Estimates from a network trained on simulations for possibly hypothetical materials:

Al8In3BP12 (P1) | ML-r2SCAN shifted to the HSE06 gap | birefringence at 589 nm 0.035
Sc2Pr2CaO7 (P42/mnm) | ML-r2SCAN shifted to the HSE06 gap | birefringence at 589 nm 0.0209
Hg3Cs2S4 (Ibam) | ML-r2SCAN+rVV10 shifted to the HSE06 gap | birefringence at 589 nm 0.159
YAlH6 (R-3m) | ML-r2SCAN shifted to the HSE06 gap | birefringence at 589 nm 0.036